Machine-learning estimates, not calculations

Task: estimate the estimated r2SCAN result for interstitial arsenic (As_{i}) diffusion in orthorhombic yttrium fluoride (charge state +5).
Answer: migration barrier 2.12 eV

Q: What does surrogate HSE06 give for a sulfur–iron defect pair (S_{O}–Fe_{In}) in c-indium(III) oxide (remark: shallow levels aren't counted)?
A: The (0/-1) level relative to the valence band maximum is 2.31 eV.

Task: estimate the ML-estimated HSE06 result for Bi on Si's site next to interstitial Co in diamond cubic Si (Fd-3m).
Answer: association energy (EF at the CBM, energy cost of separating the pair) 0.24 eV

Task: estimate the surrogate HSE06 result for a magnesium–iron defect pair (Mg_{Sc}–Fe_{Sc}) in cubic scandia (Ia-3, no. 206).
Answer: association energy (Fe_{Sc}⁺² + Mg_{Sc}⁰ → (Fe_{Sc}-Mg_{Sc})⁺², energy cost of separating the pair) 0.32 eV

Q: What does estimated HSE06 give for a nitrogen–beryllium defect pair (N_{i}–Be_{i}) in wurtzite gallium nitride (P6_3mc, no. 186)?
A: The association energy (Be_{i}⁺² + N_{i}⁰ → (Be_{i}-N_{i})⁺², energy cost of separating the pair) is 1.01 eV.

Task: estimate the ML-predicted HSE06 result for a tungsten–indium defect pair (W_{Al}–In_{Al}) in theta-aluminum oxide (C2/m, no. 12).
Answer: association energy (EF at midgap, energy cost of separating the pair) 0 eV

Q: What does surrogate HSE06 give for a phosphorus–boron defect pair (P_{Mg}–B_{Mg}) in magnesium oxide (MgO) (Fm-3m, no. 225)?
A: The association energy (B_{Mg}⁺¹ + P_{Mg}⁺¹ → (B_{Mg}-P_{Mg})⁺², energy cost of separating the pair) is 1.45 eV.

Task: estimate the ML-predicted HSE06 result for a zinc–indium defect pair (Zn_{C}–In_{C}) in 4H-silicon carbide.
Answer: association energy (In_{C}⁰ + Zn_{C}⁻¹ → (In_{C}-Zn_{C})⁻¹, energy cost of separating the pair) 1.09 eV